1. Ti0.67La0.26Mg0.07Ox glass: ML-r2SCAN+rVV10 (remark: a learned potential made the glass) E_form -3.47 eV/atom
2. amorphous Cr31Te44S25: ML-r2SCAN+rVV10 (remark: a learned potential made the glass) E_form -0.31 eV/atom
3. aluminum silicon oxynitride glass (Al0.71Si0.29O1.039N0.404): ML-r2SCAN+rVV10 (remark: a learned potential made the glass) E_form -2.56 eV/atom
4. In0.48H0.18B0.18Ta0.16 glass (mass density 2.058 g cm⁻³): ML-r2SCAN+rVV10 (remark: a learned potential made the glass) E_form 0.09 eV/atom
5. Al0.54La0.28Hf0.18Ox glass: ML-r2SCAN+rVV10 (remark: a learned potential made the glass) E_form -3.50 eV/atom
6. tin gallium indium oxide glass (Ga/(Sn+Ga+In) = 0.22, In/(Sn+Ga+In) = 0.04): ML-r2SCAN+rVV10 (remark: a learned potential made the glass) E_form -1.79 eV/atom
7. Sr0.7C0.23H0.07 glass (mass density 2.197 g cm⁻³): ML-r2SCAN+rVV10 (remark: a learned potential made the glass) E_form -0.04 eV/atom
8. Se0.53Sb0.26Si0.21 glass: ML-r2SCAN+rVV10 (remark: a learned potential made the glass) E_form -0.24 eV/atom
9. amorphous As49In29Lu22 oxide: ML-r2SCAN+rVV10 (remark: a learned potential made the glass) E_form -2.15 eV/atom
10. amorphous As33Ge18Te27Se22: ML-r2SCAN+rVV10 (remark: a learned potential made the glass) E_form 0.01 eV/atom
11. amorphous Al69P31 oxide: ML-r2SCAN+rVV10 (remark: a learned potential made the glass) E_form -2.95 eV/atom
12. Sb0.4S0.26Se0.23B0.11 glass: ML-r2SCAN+rVV10 (remark: a learned potential made the glass) E_form -0.24 eV/atom
13. amorphous Hf77Zn18Ba5 oxide: ML-r2SCAN+rVV10 (remark: a learned potential made the glass) E_form -3.44 eV/atom
14. Ga0.44Zn0.31W0.15In0.1Ox glass: ML-r2SCAN+rVV10 (remark: a learned potential made the glass) E_form -1.92 eV/atom
15. Se0.48S0.35Ge0.17 glass: ML-r2SCAN+rVV10 (remark: a learned potential made the glass) E_form -0.09 eV/atom
16. amorphous N82Se18 oxide: ML-r2SCAN+rVV10 (remark: a learned potential made the glass) E_form -1.02 eV/atom
17. hafnium silicon zirconium aluminum oxynitride glass (Hf0.61Si0.14Zr0.14Al0.11O0.323N1.081): ML-r2SCAN+rVV10 (remark: a learned potential made the glass) E_form -2.03 eV/atom
18. amorphous Zn49In28Al23 oxide: ML-r2SCAN+rVV10 (remark: a learned potential made the glass) E_form -2.03 eV/atom
19. amorphous Zn64Mo33Lu3 oxide: ML-r2SCAN+rVV10 (remark: a learned potential made the glass) E_form -2.00 eV/atom
20. Si0.58Ge0.19P0.15Na0.08Ox glass: ML-r2SCAN+rVV10 (remark: a learned potential made the glass) E_form -2.58 eV/atom
21. Zr0.62P0.26Nb0.12Ox glass: ML-r2SCAN+rVV10 (remark: a learned potential made the glass) E_form -3.24 eV/atom
22. glassy Al0.61Ge0.3Fe0.09: ML-r2SCAN+rVV10 (remark: a learned potential made the glass) E_form 0.12 eV/atom
23. amorphous B52Y48 oxynitride with 51% N: ML-r2SCAN+rVV10 (remark: a learned potential made the glass) E_form -2.29 eV/atom
24. glassy Ti0.72Co0.21P0.07: ML-r²SCAN (remark: a learned potential made the glass) E_form -0.24 eV/atom